Properties predicted by machine learning for possibly hypothetical materials (not calculations).

ML-r2SCAN with HSE06 band edges run on PrAlO3 [Pnma], Li on Al's site (remark: further charges may be stable; 4f levels left out) finished: (0/1-) level relative to the valence band maximum = 0.9 eV
ML-r2SCAN+rVV10 run on Mo(110)/C54-type TiSi₂(111) (remark: this method failed a lab check) finished: work of separation W_sep = 4.2 J/m^2
ML-r2SCAN+rVV10 with HSE06 band edges run on monolayer ZrS3 on Sn(100) (remark: this method failed a lab check) finished: barrier height ΦBn = 0.1 eV
ML-r2SCAN+rVV10 run on ZrScAgS₄ [No. 74] finished: hole effective mass = 0.6 m0